compound & space group & theory & result \\
\hline
C$_5$H$_6$N$_6$O$_4$ & P$\bar{1}$, #2 & ML-r2SCAN with spin–orbit coupling & SOC-induced valence-band spin splitting 0.00 meV \\
Fe$_5$PbBi & I4/mmm, #139 & ML-DFT (LDA) & magnetization M 1.671 Bohr magnetons per atom \\
Cs$_6$Na$_3$TaNb$_2$Se$_{12}$ & P$\bar{1}$, #2 & ML-r2SCAN+rVV10 shifted to the HSE06 gap & Δn(λ → ∞) 0.030 \\
CuPt$_6$B$_3$ & P1, #1 & ML-DFT-r2SCAN & ε″ (interband, 1.25 eV) 32.9 \\